Estimated by a model fitted to DFT

| compound | space group | system | theory | remark | result |
|---|---|---|---|---|---|
| Al2O3 | - | Fe in interstitial configuration in the 0 charge state, corundum | ML-r2SCAN | - | migration barrier 2.08 eV |
| 4H-SiC | P63mc | nearest-neighbour pair of O on the C sublattice and the Lu-on-Si substitution | ML-estimated HSE06 | - | binding energy (positive if they attract) (Lu_Si(-1) + O_C(0) → Lu_Si–O_C(-1)) 1.93 eV |
| rock-salt MgO | - | In_Mg-Re_Mg complex | estimated HSE06 | - | binding energy with pair and constituents neutral 0.86 eV |
| wurtzite AlN | - | one As atom in place of a host N atom in the first coordination shell of the As_N substitutional defect | estimated HSE06 | - | Fermi-level-dependent binding energy at the conduction band's bottom 0.03 eV |
| monoclinic ZrO2 | - | Fe_Zr with a neighbouring V_Zr [0] | surrogate r2SCAN | - | energy barrier for diffusion (excluding formation) 3.05 eV |
| orthorhombic Si2N2O | - | complex of C substituting for Si and a Sc_Si substitution | estimated HSE06 | - | binding energy for all-neutral constituents 1.18 eV |
| silicon | - | Sb on Si's site next to interstitial Mn | ML-estimated HSE06 | - | energy gain upon Sb_Si(+1) + Mn_i(0) + e⁻ → Sb_Si–Mn_i(0) 0.2 eV |
| ZnS | - | Mo_int [+2], zinc-blende | estimated HSE06 | - | migration barrier 1.14 eV |
| HfSiO4 | I41/amd | Ge interstitial [+2], zircon-type | surrogate r2SCAN | - | migration barrier 0.78 eV |
| C-type Sc2O3 | - | complex of substitutional P on the Sc sublattice and Ti substituting for Sc | surrogate HSE06 | - | binding energy of the neutral pair 0.52 eV |
| alpha-quartz GeO2 | P3121 | O interstitial beside a S atom occupying an O site | estimated HSE06 | - | pair binding energy at total charge +3 1.92 eV |
| SiGe, ordered as zinc blende (the real alloy is random) | - | Ca_Si-Se_Ge pair | ML-HSE06 | - | pair binding energy (Ca_Si(-1) + Se_Ge(+2) → Ca_Si–Se_Ge(+1)) 1.79 eV |
| MoS2 | - | interstitially diffusing He in charge state +2, bulk 2H | ML-predicted r2SCAN | - | long-range migration barrier 0.97 eV |
| β-Ga2O3 | - | 1NN complex of a single Mn interstitial with Nb on the Ga sublattice | surrogate HSE06 | - | complex binding energy with E_F at mid-gap -1.22 eV |
| BeO | P63mc | interstitially diffusing Ga with charge +1, wurtzite | ML-estimated HSE06 | - | kinetic barrier to long-range diffusion 0.86 eV |
| monoclinic HfO2 | P21/c | nearest-neighbor pair of phosphorus on the hafnium site and indium replacing a hafnium atom | ML-HSE06 | shallow levels aren't counted | (+2/+1) level measured from the valence band maximum 0.27 eV |
| TaC | Fm-3m | Mg_Ta-V_Ta pair, rock-salt | surrogate r2SCAN | - | migration barrier 4.65 eV |
| zinc-blende GaSb | - | I_int, q = -1 | estimated HSE06 | - | diffusion barrier 1.13 eV |
| germanium | - | substitutional S on the Ge site adjacent to an interstitial Ni atom | surrogate HSE06 | - | binding energy (positive if they attract) (S_Ge(+1) + Ni_i(0) → S_Ge–Ni_i(+1)) 0.26 eV |
| ZnSe | F-43m | Br_int in the +1 charge state, zinc-blende | ML-HSE06 | - | migration barrier 0.8 eV |
| bulk 2H-WSe<sub>2</sub> | No. 194 | vanadium hopping between interstitial positions, q = +1 | ML-predicted HSE06 | - | migration barrier 1.28 eV |
| bixbyite In2O3 | - | single Ni interstitial immediately neighbouring one Li atom in place of a host In atom | ML-HSE06 | - | complex binding energy for total charge 0 3.03 eV |
| fluorite CaF2 | - | Ge_int in charge state +2 | ML-estimated r2SCAN | - | diffusion barrier 1.66 eV |
| tetragonal SrTiO3 | - | B_Sr substitutional defect next to one Be atom in an interstitial position | estimated HSE06 | - | E_B (neutral) 1.34 eV |
| zinc-blende GaAs | - | oxygen interstitial beside beryllium at a gallium site | ML-HSE06 | - | binding energy, neutral complex from neutral partners 0.35 eV |
| HfZrO4 | Pc | nearest-neighbor pair of a Zr vacancy and Sr in place of one Hf atom, an ordered alloy | ML-estimated HSE06 | - | complex binding energy for total charge -2 1.24 eV |
| hexagonal BN | - | nearest-neighbor pair of a chromium atom at an interstitial site and phosphorus substituting for nitrogen | ML-estimated HSE06 | shallow levels aren't counted | ε(0/-1) referenced to the valence band edge 4.48 eV |
| β-Si3N4 | - | interstitial C in the 0 charge state | estimated r2SCAN | - | migration energy 1.13 eV |
| wurtzite GaN | P63mc | nearest-neighbor pair of an extra, interstitial C atom and B at a Ga site | estimated HSE06 | - | association energy for B_Ga(0) + C_i(+2) → B_Ga–C_i(+2) 2.25 eV |
| InGaZnO4 | P2/m | first-neighbour pair formed by a single Ga atom replacing Zn and substitutional Ba on the Ga site, an ordered alloy | estimated HSE06 | - | energy gain upon Ba_Ga(0) + Ga_Zn(+1) → Ba_Ga–Ga_Zn(+1) 0.18 eV |
| wurtzite ZnO | - | Br_O-P_Zn pair | surrogate HSE06 | - | binding energy (positive if they attract) (Br_O(+1) + P_Zn(+1) → Br_O–P_Zn(+2)) -0.32 eV |
| low quartz (SiO2) | - | complex of K at an interstitial site and an empty Si lattice site at nearest-neighbour separation | ML-HSE06 | - | E_B (neutral) 6.55 eV |